Neither calculated nor measured, every value below is a machine-learned model's estimate of what the named method would find. Some random noise has been added.

Evaluating the binding energy for a complex of H occupying one O site and Co at a site normally held by Ce at nearest-neighbour separation in CeO2 (remark: all defects neutral) with estimated HSE06 gives 0.27 eV.
Estimated r2SCAN interface segregation energy (lowest-energy interface site minus semiconductor bulk site) for interstitial Fe at the PtGe/Si(001) interface (remark: an idealized interface): about -1.5 eV.
Turning to interstitial Li at the interface that Si(110) forms with Pt2Si (ThH2 type) (remark: an idealized interface), the estimated r2SCAN best-site segregation energy amounts to -0.80 eV.
The minimum segregation energy (interface minus semiconductor interior, at the most favourable site) for the Re/Si(111) interface with the Ti interstitial (remark: an idealized interface), according to estimated r2SCAN, is about -1.4 eV.
If you need the segregation energy (dopant energy at the best interface site minus that inside the semiconductor) for one F atom in an interstitial position in the interfacial region of Tm/SiGe(001) (remark: an idealized interface), estimated r2SCAN gives about -3.1 eV.
In the estimated HSE06 description of SiGe containing Mg substituting for Si and Zn on the Ge sublattice as nearest neighbours, the complex binding energy (sum of the two neutral formation energies minus that of the neutral pair) is 1.02 eV.
The relaxed separation work (lower of the values for leaving the impurity on the film or on the substrate) that estimated r2SCAN assigns to Mo(110) deposited over 11.2 H atoms per square nanometre on A-type sesquioxide-type La2O3(0001) (remark: not checked against measurements) is 0.76 J/m².
Using estimated r2SCAN, we find that the energy of segregation (dopant at the optimal interface site minus dopant in the semiconductor) for Al occupying one Si site at the amorphous Al0.6Ti0.4O1.7/Si(001) interface (remark: an idealized interface; a learned potential made the glass) is -0.9 eV.
The separation energy per unit area (after relaxation, impurity kept on the side that minimizes the energy) obtained with estimated r2SCAN for CuPd(110)/La2SiO5(-101) (X1 oxyorthosilicate structure) with F at an areal density of 8.3 nm^-2 between film and substrate (remark: not checked against measurements) is 1.3 J/m2.
For the relaxed separation work of a film of RuAl(110) on aluminium diboride-type ScB2(10-11) with H at a coverage of 0.29 ML at the interface (remark: not checked against measurements), estimated r2SCAN yields 2.3 J/m2.
For an overlayer of Ta(110) on wurtzite-type BeO(11-20) with 0.94 ML of P at the buried interface (remark: this method failed a lab check: a work of adhesion's change between two substrates), the work of separation at the estimated r2SCAN+rVV10 level of theory is about 0.4 J/m2.
Entry for the first-neighbour pair formed by Nb at an interstitial site and one Ti atom in an interstitial position in GaN (P63mc): estimated HSE06 neutral-pair binding energy (positive when the pair is more stable than its separate neutral parts) = about 1.65 eV.
Estimated HSE06 sequential binding energy (energy with which the preformed neutral cluster holds one further neutral interstitial) for a vacancy whose nearest neighbours include three In in Ge after capturing an extra Na atom between lattice sites: 1.08 eV.
